Formula & Symmetry & System & Method & Remark & Result \\
\hline
ZnSe0.4375Te0.5625/MgSe on In0.75Al0.25As(001) & - & - & ML-HSE06 + SOC & this method failed a lab check & electron barrier from the first layer into the second 0.16 eV \\
a-Ge0.792N0.208:H (52 at.% H, ρ = 2.091 g/cm³) & - & - & ML-r²SCAN+rVV10 & a learned potential made the glass & Young's modulus 70 GPa \\
c-BN(110) with a TaSi2 overlayer & - & - & ML-r2SCAN meta-GGA & - & interface energy 4.03 J/m² \\
iron-nickel-silicon-boron metallic glass (71 at.% Fe, 12 at.% Ni, 5 at.% Si and 12 at.% B) & - & - & ML-r2SCAN meta-GGA & a learned potential made the glass & density 7.45 g/cm³ \\
RbLaPo2 & Fm-3m & - & ML-r²SCAN+rVV10 & - & predicted band gap 1.64 eV \\
Y8MnIn3 & P6_3mc & - & ML-r2SCAN meta-GGA & - & bulk modulus 53 GPa \\
Zr6MnSiO15(10-10) surface & P-6 & - & an ML model of the study of adsorption in HSE06+D4 (starting from r²SCAN's structures) & - & adsorption energy of OH by HSE06+D4 0.08 eV \\
Sr2CrAlO4 & P-3m1 & strontium antisite on the chromium site (SrCr) & ML-HSE06 hybrid DFT & further charges may be stable & transition level above valence band (0/-1) 0.52 eV \\
Sc4Ga & I4/m & - & ML-r2SCAN meta-GGA & - & formation energy -0.24 eV/atom \\
AlBO3 & R-3c & - & ML-r²SCAN, quasi-harmonic to first order & - & mean linear thermal expansion at 300 K by r2SCAN 5.3 10⁻⁶/K \\
Ga2S3 & Cm & - & ML-r²SCAN+rVV10 & without LO-TO splitting & highest zone-center phonon 421 cm-1 \\
amorphous Sc62Sr38 oxide & - & - & ML-r2SCAN meta-GGA & a learned potential made the glass & formation energy -3.30 eV/atom \\
WRh4Pt4 & P1 & (111) surface & ML-r2SCAN meta-GGA & - & surface energy 2.34 J/m2 \\
AgGa2(101) surface & P4/mmm & - & an ML model of the study of adsorption in HSE06 (starting from r²SCAN's structures) & - & adsorption energy of H by HSE06 0.28 eV \\
beta-SrAl2O4 & P6_322 & - & ML-HSE06 hybrid DFT & - & predicted band gap 5.52 eV \\
DyCr6Ge6(10-11) surface & P6/mmm & - & ML-r2SCAN meta-GGA & - & adsorption energy of O by r2SCAN -1.61 eV \\
Ca2GeI6 & P-31m & - & ML-r²SCAN+rVV10 & - & hole mass 1.46 m_e \\
MgZnWO4F2 & P2/c & - & ML-r2SCAN meta-GGA & - & formation energy -2.65 eV/atom \\
K2LiSi4Sb5Te2 & P1 & - & ML-r2SCAN meta-GGA & - & predicted band gap 1.18 eV \\
Sc6RhTe2 & P-62m & neutral scandium vacancy (VSc), Sc-rich & ML-r2SCAN meta-GGA & - & formation energy 1.17 eV \\
a-La31.7Ba11.1O54.3N2.9 & - & - & ML-r2SCAN meta-GGA & a learned potential made the glass & static dielectric constant 23.4 \\
LaAl0.5Y0.5O3/SrSnO3 on NdScO3(001) & - & - & an ML model of a dielectric-dependent hybrid + SOC & this method failed a lab check & electron barrier from the first layer into the second -3.01 eV \\
Ti2Mg4Ge3C3 & I4mm & - & ML-r2SCAN meta-GGA & - & predicted band gap 0.00 eV \\
a-Si19.7Al10.9Ti4.6O64.9 & - & - & ML-r²SCAN+rVV10 & a learned potential made the glass & Young's modulus 79 GPa \\
NiW/a-Al2O3 & - & - & ML-r2SCAN meta-GGA & a learned potential made the glass & unrelaxed work of separation 1.85 J/m² \\
Zn2GaO2N & Cmc2_1 & copper atom occupying an oxygen lattice site (CuO) & ML-r²SCAN with HSE06 band edges & further charges may be stable & transition level above valence band (+1/0) 1.36 eV \\
monolayer PdSe2 on MoSi2(110) & - & - & ML-r²SCAN+rVV10 with HSE06 band edges & this method failed a lab check & electron barrier 0.82 eV \\
Y3ScAu2 & Pmc2_1 & - & ML-r2SCAN meta-GGA & - & shear modulus 25.6 GPa \\
Mn3AlAs3 & P4_2/mnm & - & ML-r2SCAN meta-GGA & - & electronic permittivity by r2SCAN 12.2 \\
GaInO3 & R32 & migration of the oxygen vacancy, ion charge: -2, path: the easiest & ML-HSE06 on a learned potential's paths & - & migration barrier 1.09 eV \\
Fm-3m Cs2TeCl6(110) on R-3m GaGeTe(0001), fit 2 & - & - & ML-r²SCAN+rVV10 with HSE06 band edges & - & valence offset (film less substrate) -2.31 eV \\
YLu3O6 & P21/m & - & ML-r2SCAN meta-GGA & without LO-TO splitting & highest zone-center phonon 636 cm-1 \\